Estimates, from a fitted model

compound | ML-estimated melting point [kelvins]
MgAs | 1315
BaCo$_2$O$_3$ | 1690
Ge3Bi2O2 | 838
ScTl$_3$ | 1034
HfSe | 2428
ClBe13 | 1778
CrLi(MnO$_3$)$_2$ | 1419
CdCu$_2$ | 1045
MgSnAs$_2$ | 1051
SbCl | 497
Sc$_2$Sb$_3$ | 1449
SnAl | 628
Eu$_4$Sc$_2$AlPd | 1077
Na$_2$Bi$_3$ | 604
Ho$_2$RuGa$_6$ | 1477
GaTeI | 923
K$_2$I | 801
Na$_3$In$_2$Cl$_9$ | 637
I$_2$O$_7$ | 465
YbGe2 [Fd-3m] | 1283
In$_3$Te$_3$SnI$_5$ | 743
Fe$_5$Sn$_2$ | 1346
CsTa3 | 1741
Rb$_3$CdI$_5$ [I4/mcm, No. 140] | 741